Machine-learning estimates, not calculations

Within ML-r2SCAN+rVV10, Pm-3m YbIn(110) on P-6m2 MoC(10-11) is found to have an interface separation energy of 2.6 J m-2.
a Rh(111) coating on Sr-terminated SrZrO<sub>3</sub>(101) was studied in ML-r2SCAN+rVV10 (remark: this method failed a lab check: a work of adhesion's change between two substrates), where its work of interfacial separation per unit area equals 1.2 J m-2.
an Y(0001) coating on Sr-terminated SrZrO<sub>3</sub>(101) was studied in ML-r2SCAN+rVV10 (remark: this method failed a lab check: a work of adhesion's change between two substrates), where its work of interfacial separation per unit area equals 1.4 J m-2.
Au(111) on top of Ba<sub>2</sub>TiSi<sub>2</sub>O<sub>8</sub>(100) was studied in ML-r2SCAN+rVV10 (remark: this method failed a lab check: work of separation), where its interface separation energy equals 0.6 J m-2.